Approximate values: calculated results with some random noise added.

As for substitutional Te on the As site at the Al₀.₅Ga₀.₅As/GaAs(001) interface (at a coverage of 1.56 × 10¹⁴ atoms cm⁻²), the segregation energy (from the interior of GaAs) with approximate r2SCAN comes out at about 0.0 eV.
The segregation energy (from the interior of GaSb) for Bi in place of Sb at the interface of InAs on GaSb(001) (1.33×10¹⁴ per cm²), according to approximate HSE06, is about 0.0 eV.
Checked the approximate r2SCAN segregation energy (from the interior of Si0.75Ge0.25) for interstitial Br at the Si₀.₇₅Ge₀.₂₅/Si(001) interface (at a coverage of 1.69 × 10¹⁴ atoms cm⁻²) (remark: the alloy is an ordered stand-in) and got 0.03 eV.
Entry for indium sitting on aluminum or gallium sites where the AlN layer meets the underlying GaN(0001) (at a coverage of 2.85 × 10¹⁴ atoms cm⁻²): approximate HSE06 segregation energy (from the interior of GaN) = about -0.13 eV.
Question: For silicon sitting on aluminum or gallium sites where the Al₀.₂₅Ga₀.₇₅N layer meets the underlying GaN(0001) (at a coverage of 2.85 × 10¹⁴ atoms cm⁻²), what is the segregation energy (from the interior of GaN) in approximate r2SCAN? Answer: about 0.0 eV.
At the approximate r2SCAN level, the segregation energy (from the interior of GaAs) for interstitial Cu at the GaAs/Ge(110) interface (at a coverage of 1.46 × 10¹⁴ atoms cm⁻²) (remark: another sort of site lies lower) is -0.21 eV.
The approximate HSE06 segregation energy (from the interior of GaN) for Sb in place of N at the interface of In0.25Ga0.75N on GaN(0001) (2.85×10¹⁴ per cm²) is -0.64 eV.
Checked the approximate HSE06 segregation energy (from the interior of Si0.5Ge0.5) for Al incorporated on Ge or Si sites at the boundary between the Si₀.₅Ge₀.₅ layer and the underlying Si(110) (at a coverage of 1.19 × 10¹⁴ atoms cm⁻²) (remark: the alloy is an ordered stand-in) and got about 0.11 eV.
Entry for F as an interstitial at the interface of GaAs on Ge(110) (1.46×10¹⁴ per cm²): approximate HSE06 segregation energy (from the interior of GaAs) = -0.21 eV.
When N in place of As or P at the interface of In0.5Al0.5As on InP(001) (0.72×10¹⁴ per cm²) is treated with approximate r2SCAN, the segregation energy (from the interior of In0.5Al0.5As) is about 0.20 eV.
Question: For substitutional Se on the As site at the In₀.₅Al₀.₅As/In₀.₅Ga₀.₅As(001) interface (at a coverage of 0.72 × 10¹⁴ atoms cm⁻²), what is the segregation energy (from the interior of In0.5Al0.5As) in approximate r2SCAN? Answer: about -0.1 eV.
For substitutional N on the Sb site at the InAs/GaSb(001) interface (at a coverage of 0.66 × 10¹⁴ atoms cm⁻²), approximate r2SCAN gives the segregation energy (from the interior of GaSb) as -0.4 eV.
Approximate r2SCAN predicts the segregation energy (from the interior of In0.5Ga0.5P) for an interstitial copper atom at the interface of In₀.₅Ga₀.₅P grown on (001)-oriented GaAs (at a coverage of 1.56 × 10¹⁴ atoms cm⁻²) to be 0.0 eV.
The approximate HSE06 value of the segregation energy (from the interior of Si) for the Si-on-Si₀.₇₅Ge₀.₂₅(001) heterojunction with Pb incorporated on an interfacial Ge or Si lattice site (at a coverage of 1.66 × 10¹⁴ atoms cm⁻²) (remark: the alloy is an ordered stand-in) is 0.00 eV.
With the approximate HSE06 functional, the segregation energy (from the interior of Ge) for Pb in place of Ge or Si at the interface of Si0.5Ge0.5 on Ge(001) (1.55×10¹⁴ per cm²) (remark: the alloy is an ordered stand-in) works out to -0.01 eV.
